Estimated by a model fitted to DFT

4H-carborundum (P6$_3$mc), Ca$_{\mathrm{C}}$-Bi$_{\mathrm{Si}}$ complex by ML-HSE06 → E$_b$ (Bi$_{\mathrm{Si}}$[1+] + Ca$_{\mathrm{C}}$[2-] -> (Bi$_{\mathrm{Si}}$-Ca$_{\mathrm{C}}$)[1-], > 0 is attractive) 1.78 eV
monoclinic hafnium(IV) oxide (P2$_1$/c), Li$_{\mathrm{i}}$-Mn$_{\mathrm{Hf}}$ complex by ML-predicted HSE06 → E$_b$ (Mn$_{\mathrm{Hf}}$[1-] + Li$_{\mathrm{i}}$[1+] -> (Mn$_{\mathrm{Hf}}$-Li$_{\mathrm{i}}$)[0], > 0 is attractive) 0.82 eV